orthorhombic Ta7Cr6 in P2_12_12 was studied in ML-r2SCAN, where its formation enthalpy equals 0.10 eV per atom.
monoclinic Th2C2Bi in C2/c was studied in ML-r2SCAN, where its formation enthalpy equals -0.61 eV per atom.
hexagonal Tc4Pd3Zn in P-62m was studied in ML-r2SCAN, where its formation enthalpy equals -0.01 eV per atom.
Within ML-r2SCAN, La8AgCO9 in P42/mmc is found to have a formation enthalpy of -2.95 eV per atom.
monoclinic Sr2ZnPoO6 in C2/m was studied in ML-r2SCAN, where its formation enthalpy equals -2.00 eV per atom.
trigonal CsTl3Br8 in P-3m1 was studied in ML-r2SCAN+rVV10, where its formation enthalpy equals -0.88 eV per atom.
hexagonal YIr3Si2 in P6/mmm was studied in ML-r2SCAN, where its formation enthalpy equals -1.00 eV per atom.
hexagonal CsTiBO4 in P6_3mc was studied in ML-HSE06, where its formation enthalpy equals -2.70 eV per atom.
Within ML-r2SCAN+rVV10, orthorhombic Zn2BeO3 in Imm2 is found to have a formation enthalpy of -2.05 eV per atom.
Within ML-r2SCAN+rVV10, monoclinic Sr5CaGa6Ni3S18 in P2_1 is found to have a formation enthalpy of -1.38 eV per atom.
orthorhombic RbZnIF2 in Cmcm was studied in ML-r2SCAN+rVV10, where its formation enthalpy equals -2.20 eV per atom.
Within ML-r2SCAN, hexagonal ZrNb2Ta5 in P6_3mc is found to have a formation enthalpy of 0.07 eV per atom.